Crystal	Space group	Method	net spin moment [μ_B/atom]
Ba4CuF10	P42/mmc	ML-r²SCAN+U	0.055